These calculated values have been blurred a little, so none is exact

formula & case & method & remark & transition level below conduction band (0/-1) [eV] \\
\hline
monoclinic HfO2 & complex of a Sc_Hf substitution and Sr at a Hf site & approximate HSE06 & the host may rearrange around Sc_Hf–Sr_Hf(0); the host may rearrange around Sc_Hf–Sr_Hf(-1) & 4.98 \\